1L-BiOBr/copper(111) interface by ML-r2SCAN+rVV10 with HSE06 band edges (remark: this method failed a lab check) → Schottky barrier height for electrons -0.41 eV